- ScMgAgSe₃ [#160]: ML-r2SCAN shear modulus μ 18 GPa